Task: estimate the ML-r2SCAN result for LuK3Sb2O6(01-12) surface (P-3m1, no. 164) (from the bulk band edges).
Answer: valence band maximum below the vacuum level 4.31 eV

Q: What does ML-r2SCAN give for C9H16B10O(011) surface (P-1, no. 2) (from the bulk band edges)?
A: The valence band maximum below the vacuum level is 6.31 eV.

Q: What does ML-r2SCAN give for HfInZnO4(11-20) surface (R3m, no. 160) (from the bulk band edges)?
A: The valence band maximum below the vacuum level is 4.88 eV.

Task: estimate the ML-r2SCAN result for the (10-10) surface of Cu2Pd2AuF11 (P-6m2) (from the bulk band edges).
Answer: valence band maximum below the vacuum level 7.24 eV

Task: estimate the ML-HSE06 result for wurtz-stannite FeCu2SiS4(120) surface (from the bulk band edges).
Answer: valence band maximum below the vacuum level 6.07 eV

Task: estimate the ML-r²SCAN+U result for the (110) surface of FeMoSbO6 (P42nm) (from the bulk band edges).
Answer: valence band maximum below the vacuum level 6.24 eV

Q: What does ML-HSE06 give for AlGa3P4(100) surface (P-43m, no. 215) (from the bulk band edges)?
A: The valence band maximum below the vacuum level is 5.44 eV.

Task: estimate the ML-HSE06 result for the (100) surface of La2PdInO6 (P21/c) (from the bulk band edges).
Answer: valence band maximum below the vacuum level 5.51 eV

Q: What does ML-r2SCAN give for the (0001) surface of YB3C3 (P63/mmc) (from the bulk band edges)?
A: The valence band maximum below the vacuum level is 2.25 eV.

Q: What does ML-r2SCAN give for BaHfB2O6(0001) surface (R-3, no. 148) (from the bulk band edges)?
A: The valence band maximum below the vacuum level is 4.39 eV.

Task: estimate the ML-r²SCAN+U result for the (111) surface of CrNbO5 (C2) (from the bulk band edges).
Answer: valence band maximum below the vacuum level 7.08 eV

Task: estimate the ML-HSE06 result for La9Si6O26(10-10) surface (P3, no. 143) (from the bulk band edges).
Answer: valence band maximum below the vacuum level 6.39 eV

Q: What does ML-r2SCAN give for the (010) surface of Ta2PdPt2S8 (Pbam) (from the bulk band edges)?
A: The valence band maximum below the vacuum level is 5.79 eV.

Task: estimate the ML-HSE06 result for KCaZn2B2O6F(10-12) surface (P-31c, no. 163) (from the bulk band edges).
Answer: valence band maximum below the vacuum level 7.35 eV

Q: What does ML-HSE06 give for Bi4VPr2I10(01-14) surface (P3m1, no. 156) (from the bulk band edges) (remark: 4f levels left out)?
A: The valence band maximum below the vacuum level is 5.21 eV.

Task: estimate the ML-r²SCAN+rVV10 result for NiNaRbAs2(312) surface (Cmcm, no. 63) (from the bulk band edges).
Answer: valence band maximum below the vacuum level 2.81 eV

Q: What does ML-r2SCAN give for the (0001) surface of CsZnScF6 (P-31c) (from the bulk band edges)?
A: The valence band maximum below the vacuum level is 6.78 eV.

Q: What does ML-r2SCAN give for the (111) surface of Ca2AlTaO6 (Fm-3m) (from the bulk band edges)?
A: The valence band maximum below the vacuum level is 4.79 eV.

Task: estimate the ML-r2SCAN result for the (110) surface of Ti3WN6 (Ia-3) (from the bulk band edges).
Answer: valence band maximum below the vacuum level 5.49 eV

Q: What does ML-HSE06 give for Zn3SeS2(100) surface (Immm, no. 71) (from the bulk band edges)?
A: The valence band maximum below the vacuum level is 5.83 eV.

Task: estimate the ML-HSE06 result for VO5P(111) surface (Cmcm, no. 63) (from the bulk band edges).
Answer: valence band maximum below the vacuum level 9.32 eV

Task: estimate the ML-r²SCAN+rVV10 result for Mg5TeSe4(10-14) surface (R-3m, no. 166) (from the bulk band edges).
Answer: valence band maximum below the vacuum level 4.26 eV

Q: What does ML-r2SCAN give for VAgCaO4(010) surface (P21/m, no. 11) (from the bulk band edges)?
A: The valence band maximum below the vacuum level is 6.70 eV.

Task: estimate the ML-r²SCAN+rVV10 result for B2F4(010) surface (P21/c, no. 14) (from the bulk band edges).
Answer: valence band maximum below the vacuum level 8.34 eV

Task: estimate the ML-HSE06 result for BaTeGeO6(110) surface (P-1, no. 2) (from the bulk band edges).
Answer: valence band maximum below the vacuum level 7.85 eV

Task: estimate the ML-r2SCAN result for K3RbCs4F8(11-20) surface (R-3m, no. 166) (from the bulk band edges).
Answer: valence band maximum below the vacuum level 5.80 eV

Q: What does ML-HSE06 give for InMg2CuSe4(102) surface (I-42m, no. 121) (from the bulk band edges)?
A: The valence band maximum below the vacuum level is 6.03 eV.

Q: What does ML-r2SCAN give for InCd2AgS4(106) surface (I-42m, no. 121) (from the bulk band edges)?
A: The valence band maximum below the vacuum level is 6.05 eV.

Q: What does ML-HSE06 give for BePbSiO4(22-1) surface (Cm, no. 8) (from the bulk band edges)?
A: The valence band maximum below the vacuum level is 7.66 eV.

Task: estimate the ML-HSE06 result for Nb10Ca4Sr6O35(110) surface (Pmc21, no. 26) (from the bulk band edges).
Answer: valence band maximum below the vacuum level 7.13 eV

Q: What does ML-HSE06 give for InFrO2(10-11) surface (R-3m, no. 166) (from the bulk band edges)?
A: The valence band maximum below the vacuum level is 3.95 eV.

Task: estimate the ML-r²SCAN+rVV10 result for Sb2N9(11-1) surface (C2/c, no. 15) (from the bulk band edges).
Answer: valence band maximum below the vacuum level 6.02 eV